* Na3Cd2RhO6 (space group C2/m, monoclinic): ML-HSE06 estimated band gap 1.0 eV
* BiTaTe2 (space group P21/m, monoclinic): ML-HSE06 estimated band gap 0.0 eV
* CdBe2Te3 (space group P42/mnm, tetragonal): ML-HSE06 estimated band gap 2.5 eV
* LaUMoO6 (space group P-31c, trigonal): ML-HSE06 estimated band gap 2.0 eV
* Cu6MnTaTe8 (space group P-4m2, tetragonal): ML-HSE06 estimated band gap 0.0 eV
* B7H8O (space group P21, monoclinic): ML-HSE06 estimated band gap 5.7 eV
* KIn(CO3)2 (space group R-3, rhombohedral): ML-GW (G0W0 from HSE06) estimated band gap 7.4 eV
* In24WAs7Te24 (space group Cm, monoclinic): ML-HSE06 estimated band gap 0.5 eV
* Si8TeS3F8 (space group I4/m): ML-HSE06 estimated band gap 2.8 eV
* CuIn5Se8 (space group F-43m, cubic): ML-HSE06 estimated band gap 0.4 eV
* BaCaAg2P2 (space group P-3m1, trigonal): ML-HSE06 estimated band gap 0.6 eV
* Cu2GaF8 (space group P-1): ML-HSE06 estimated band gap 0.3 eV
* SrReF6 (space group Fm-3m, cubic): ML-HSE06 estimated band gap 4.2 eV
* LiCuCdGeS4 (space group Pc, monoclinic): ML-HSE06 estimated band gap 2.5 eV
* Te3Mo2WO18 (space group P21/c, monoclinic): ML-DD-RSH-CAM with spin-orbit coupling estimated band gap 4.2 eV
* Mg3TeS2 (space group Cmc21): ML-DD-r2SCANH with spin-orbit coupling estimated band gap 4.6 eV
* Ba2ZnO3 (space group R-3m): ML-HSE06 estimated band gap 3.9 eV
* Mo4Se4(PSe4)5 (space group Cc, monoclinic): ML-HSE06 estimated band gap 1.6 eV
* BaNb2Ti4O14 (space group Pc): ML-HSE06 estimated band gap 4.2 eV
* BaCu7BiS8 (space group I-42m, tetragonal): ML-HSE06 estimated band gap 0.0 eV
* BeInAl2AsSe4 (space group P1): ML-HSE06 estimated band gap 2.8 eV
* CsPu(SO4)2 (space group P-1, triclinic): ML-GW (G0W0 from r2SCAN) estimated band gap 4.3 eV
* Li6Sn8RhBr24 (space group C2/c, monoclinic): ML-HSEsol estimated band gap 1.6 eV
* C10H5BrF6O3S (space group P-1, triclinic): ML-HSE06 estimated band gap 4.5 eV